Task: estimate the ML-r²SCAN result for Zr in Ta at 850 K.
Answer: Gibbs energy of GB segregation -0.5 eV

Q: What does ML-r²SCAN give for Nb in Al at 650 K?
A: The Gibbs energy of GB segregation is -0.4 eV.

Q: What does ML-r²SCAN give for Cd solute in hcp Co at 800 K?
A: The Gibbs energy of GB segregation is -0.6 eV.

Q: What does ML-r²SCAN give for the Ba impurity in Cu at T = 700 K?
A: The Gibbs energy of GB segregation is -2.3 eV.

Task: estimate the ML-r²SCAN result for the Mg impurity in Ni at T = 650 K.
Answer: Gibbs energy of GB segregation -0.6 eV

Task: estimate the ML-r²SCAN result for the Ca impurity in Ti at T = 450 K.
Answer: Gibbs energy of GB segregation -0.3 eV

Q: What does ML-r²SCAN give for the Br impurity in Pd at T = 500 K?
A: The Gibbs energy of GB segregation is -0.8 eV.

Task: estimate the ML-r²SCAN result for the C impurity in Ni at T = 600 K.
Answer: Gibbs energy of GB segregation -0.8 eV

Task: estimate the ML-r²SCAN result for the Rh impurity in Mo at T = 750 K.
Answer: Gibbs energy of GB segregation -1.2 eV

Q: What does ML-r²SCAN give for Y in W at 400 K?
A: The Gibbs energy of GB segregation is -1.9 eV.

Q: What does ML-r²SCAN give for Ru in Ir at 700 K?
A: The Gibbs energy of GB segregation is -0.1 eV.

Task: estimate the ML-r²SCAN result for the La impurity in Pt at T = 600 K.
Answer: Gibbs energy of GB segregation -1.4 eV